A fitted model's guesses for possibly hypothetical materials (not simulated directly).

[ML-HSE06 with spin–orbit coupling] Si1−xGex (x = 0.875)/AlxGa1−xAs (x = 0.8125) interface (substrate: InP(001)) (remark: this method failed a lab check): electron barrier from the first layer into the second layer = 0.4 eV